formula  symmetry  method  lattice vibrational free energy at 200 K [meV/atom]
NaV(HPO4)2  C2/c  ML-r2SCAN+U  112.5
Zr3Mo2N  Immm  ML-r2SCAN  24.7
Li2Y7Ge7Bi5  Ima2  ML-r2SCAN  -4.4
U2O(AsO4)2  Cmce  ML-r2SCAN+U  50.1
HfTiGe  I4/mmm  ML-r2SCAN  13.1
Ag2PbLa8  Fm-3m  ML-r2SCAN  -36.5
MgSc4SnS8  Pmm2  ML-r2SCAN  21.1
Mg6HgO8  Fm-3m  ML-r2SCAN  58.0
AlIO3  Pnma  ML-r2SCAN+U  61.5
Ca3CrO6  R-3  ML-r2SCAN  55.4
Mn5NiO6  Pbcn  ML-r2SCAN+U  41.9
Y2MgS4  Pnma  ML-r2SCAN  19.4
MnH10C10P2O2I  C2  ML-r2SCAN+rVV10  179.1
Y7MgMnBe12Ir3  P4mm  ML-r2SCAN  39.6
CaNiGe4  Cmcm  ML-r2SCAN  2.2
BiScSe3  P21/m  ML-r2SCAN+rVV10  -8.0
V3Ni2  P4/mbm  ML-r2SCAN  24.4
Sr2Ge5WN10  Cmce  ML-r2SCAN  63.0
CoZn7  Fm-3m  ML-r2SCAN  0.2
BiHfS3  P21/m  ML-r2SCAN+rVV10  6.3
AgIrF5  C2/c  ML-r2SCAN  27.3
W3Al8  C2/m  ML-r2SCAN  36.9
Ca2GeO4  Pnma  ML-r2SCAN  56.4
YScMn2Ge2  C2/m  ML-r2SCAN  10.0
Ti3O2N  Immm  ML-r2SCAN  58.0
Ba2BiYS5  Pnma  ML-r2SCAN+rVV10  2.2
Cs3FrS2  P-4m2  ML-r2SCAN+rVV10  -34.7
Ta2O3  C2/c  ML-r2SCAN  57.2
CdCr2Al20  Pbcn  ML-r2SCAN  28.8
BiLaSe3  R3m  ML-r2SCAN+rVV10  -16.6
Ge2Te5  I4/m  ML-r2SCAN+rVV10  -19.5
Mn3GeO  Pm-3m  ML-r2SCAN  18.4